ML-r2SCAN gives the a-SiO2/a-HfO2 interface with B–Ta oxide interlayer (cation ratio 75:25) (remark: a learned potential made the glass; this method failed a lab check; the HfO2 is largely crystalline) a V_t shift of -0.218 V.
ML-r2SCAN+rVV10 predicts that the (01-12) surface of Mo2Te3 in R-3 has a work function φ of 4.97 eV.
ML-r2SCAN with HSE06's shift predicts that glassy As17Ge29Se32Te22 (remark: a learned potential made the glass; this method failed a lab check) has an estimated optical band gap E_g from the Tauc plot of 0.91 eV.
ML-r2SCAN predicts that the (001) surface of CdZr2O5 in Cmcm has an E_vac − E_VBM of 6.25 eV.
ML-r2SCAN+U gives cubic Pr2W2O9 in F-43m (evaluated at temperature T = 300 K) a k_L (no isotope scattering) of 1.90 W m-1 K-1.
ML-r2SCAN+U predicts that rhombohedral CaMnAl2O6 in R-3m has a formation energy of -2.91 eV/atom.
ML-r2SCAN+rVV10 gives triclinic Si26H28Cl2GaPr4O8 in P-1 a hole effective mass of 4.1 m₀.
ML-r2SCAN predicts that Bi2Ge4Se7 in Pc has a shear modulus of 13.2 GPa.